Surrogate-model predictions

formula & theory & remark & work per unit area to separate the interface into two free surfaces [J/m^2] \\
\hline
HfB12(110) (Fm-3m)/Cs2TeCl6(110) (Fm-3m) interface & ML-r2SCAN+rVV10 & this method failed a lab check: work of separation & 0.54 \\
MgB2(10-10) (P6/mmm)/SrY2O4(001) (Pnma) interface & ML-r2SCAN+rVV10 & this method failed a lab check: work of separation & 1.98 \\
Im-3m W(100) on P21/c TaON(100) & ML-r2SCAN+rVV10 & this method failed a lab check: work of separation & 2.89 \\
Pbam PbZrO3(001) on F-43m AlAs(110) & ML-r2SCAN+rVV10 & - & 1.26 \\
Rh(100) (Fm-3m)/AuSn4(110) (Ccce) interface & ML-r2SCAN+rVV10 & - & 3.36 \\
Ag(110) (Fm-3m)/AlF3(10-14) (R-3c) interface & ML-r2SCAN+rVV10 & this method failed a lab check: work of separation & 0.38 \\
MoP2(111) (Cmc2_1)/FeNi3(110) (Pm-3m) interface & ML-r2SCAN+rVV10 & - & 3.79 \\
Pnma LaAsTe(101) on P-62m SrAs(10-10) & ML-r2SCAN+rVV10 & - & 0.89 \\